Estimates for ideal, clean interfaces

* film of columbite CaNb₂O₆ (010) on SiO₂ (110) (I4̄2d): ML-predicted r2SCAN+rVV10 work of separation 2.03 J/m2
* film of tetragonal W₅Si₃ (110) on tetragonal HfH₂ (112): ML-predicted r2SCAN+rVV10 work of separation 3.27 J/m2
* film of rhombohedral Zr₃O (101̄1) on Ruddlesden-Popper Ca₃Ti₂O₇ (100): ML-predicted r2SCAN+rVV10 (remark: this method failed a lab check: work of separation) work of separation 1.59 J/m2
* film of rhombohedral As (0001) on orthorhombic Zr₂Se (110): ML-predicted r2SCAN+rVV10 work of separation 2.61 J/m2
* film of WC-type MoP (101̄1) on L12 ThRh₃ (100): ML-predicted r2SCAN+rVV10 work of separation 4.51 J/m2
* film of L10 NbIr (110) on orthorhombic NiSi (001): ML-predicted r2SCAN+rVV10 work of separation 4.35 J/m2
* film of cubic YSb (100) on tetragonal ZrAl₃ (001): ML-predicted r2SCAN+rVV10 work of separation 1.38 J/m2
* film of antiperovskite Ti₃AlN (110) on cubic VH₂ (110): ML-predicted r2SCAN+rVV10 work of separation 4.9 J/m2
* film of rhombohedral YOF (011̄2) on cubic K₂O (111): ML-predicted r2SCAN+rVV10 work of separation 0.36 J/m2
* P6/mmm MgB2(10-11) on Fm-3m TiN(100): ML-predicted r2SCAN+rVV10 work of separation 1.7 J/m2
* Zr(0001) on Ta2C(01−12) (anti-CdI2 structure): ML-predicted r2SCAN+rVV10 (remark: this method has passed no lab check, and failed one on pairs that react) work of separation 3.98 J/m2
* film of orthorhombic Sr₃P₄ (100) on orthorhombic Sr₃Sn₂O₇ (100): ML-predicted r2SCAN+rVV10 work of separation 0.64 J/m2
* P63/mcm Ti5Si3(0001) on Pm-3m K3OI(100): ML-predicted r2SCAN+rVV10 (remark: this method failed a lab check: work of separation) work of separation 1.87 J/m2
* SiO₂ (111) (α-cristobalite structure) with a Pd (001) overlayer: ML-predicted r2SCAN+rVV10 (remark: this method failed a lab check: a work of adhesion's change between two substrates) work of separation 0.85 J/m2
* film of A15 Nb₃Te (100) on fcc Pt (100): ML-predicted r2SCAN+rVV10 work of separation 5.4 J/m2
* film of orthorhombic Nb₃B₄ (001) on cubic Co₂MnSi (111): ML-predicted r2SCAN+rVV10 work of separation 4.89 J/m2
* Pnma Pt3Ge2(100) on R-3m Bi3Se4(0001): ML-predicted r2SCAN+rVV10 work of separation 1.5 J/m2
* film of bcc Li (110) on cubic FeNi₃ (110): ML-predicted r2SCAN+rVV10 work of separation 2.54 J/m2
* film of cubic YH₂ (111) on hexagonal Ta₂AlC (0001): ML-predicted r2SCAN+rVV10 work of separation 2.59 J/m2
* Fm-3m Rh2P(111) on Fm-3m Pt(110): ML-predicted r2SCAN+rVV10 work of separation 3.33 J/m2
* film of orthorhombic CaH₂ (011) on tetragonal Zr₃GeO₈ (101): ML-predicted r2SCAN+rVV10 work of separation 1.86 J/m2
* Pnma PtSi(100) on F-43m SiC(111)A: ML-predicted r2SCAN+rVV10 (remark: this method failed a lab check: work of separation) work of separation 3.93 J/m2
* film of fcc Ac (111) on zircon-type ZrSiO₄ (100): ML-predicted r2SCAN+rVV10 (remark: this method failed a lab check: work of separation) work of separation 1.42 J/m2
* I4/mcm Ir3Si(101) on P-3m1 MgCl2(0001): ML-predicted r2SCAN+rVV10 (remark: this method failed a lab check: work of separation) work of separation 0.28 J/m2